Surrogate-model predictions

Formula & Functional & Remark & Work of separation [J m-2] \\
\hline
Ti₃SiC₂(0001) on a Bi₂Te₃(0001) substrate & surrogate r²SCAN+rVV10 & this method failed a lab check: work of separation & 2.56 \\
TiO₂(100) (P4₂/mnm) on a BaMg₂As₂(10-11) substrate & surrogate r²SCAN+rVV10 & - & 0.68 \\
MgB₇(010) on a Ba₃Nb₂O₈(01-12) substrate & surrogate r²SCAN+rVV10 & - & 1.77 \\
NbSi₂(10-10) on a trigonal La₂O₃(0001) substrate & surrogate r²SCAN+rVV10 & this method failed a lab check: work of separation & 1.53 \\
HoMg(110) on a Rb₃AuO(100) substrate & surrogate r²SCAN+rVV10 & this method failed a lab check: work of separation & 1.24 \\
Fm-3m LiH(100) on P4/nmm BiOCl(001) & surrogate r²SCAN+rVV10 & - & 0.35 \\
Im-3m Li(111) on Fm-3m DyH2(111) & surrogate r²SCAN+rVV10 & - & 1 \\
InS(101) on a 6H SiC(0001)B substrate & surrogate r²SCAN+rVV10 & - & 1.84 \\
Ca(111)–CaMoO₄(001) (scheelite type) interface & surrogate r²SCAN+rVV10 & this method failed a lab check: a work of adhesion's change between two substrates & 1.25 \\
RuAl(100) on a ScNiSb(110) substrate & surrogate r²SCAN+rVV10 & this method failed a lab check: work of separation & 3.76 \\
CaCd₂P₂(10-11) on a hexagonal GaN(10-10) substrate & surrogate r²SCAN+rVV10 & - & 1.14 \\
TiIr₃(110) on a Cu₂SiSe₃(010) substrate & surrogate r²SCAN+rVV10 & this method failed a lab check: work of separation & 3.15 \\
hexagonal C(0001) on a MgV₂O₆(001) substrate & surrogate r²SCAN+rVV10 & this method failed a lab check: work of separation & 0.27 \\
Ru(10-10) on a MoP₂(010) substrate & surrogate r²SCAN+rVV10 & - & 3.68 \\
Mg(10-11) on a CoSn(10-10) substrate & surrogate r²SCAN+rVV10 & - & 2.08 \\
Ag₂F(01-11) on a Pd₂Si(11-21) substrate & surrogate r²SCAN+rVV10 & - & 1.79 \\